zircon-type NbBO4(110)/orthorhombic PbZrO3(100), coincidence cell 3; ML-r2SCAN+rVV10 (remark: this method failed a lab check); interface separation energy: 0.67 J m⁻²
R-3m CuGaO2(01-12) on F-43m BP(110); ML-r2SCAN+rVV10 (remark: this method failed a lab check); interface separation energy: 1.29 J m⁻²